At the ML-RPBE level, a (0 1 0)-oriented surface of PdIrZrHf in Cm, monoclinic shows an adsorption energy of atomic hydrogen at the GGA-RPBE level of -0.63 eV. According to ML-RPBE, the (100) surface of LaCr4Al8 in I4/mmm has an adsorption energy of atomic oxygen at the GGA-RPBE level of -1.92 eV.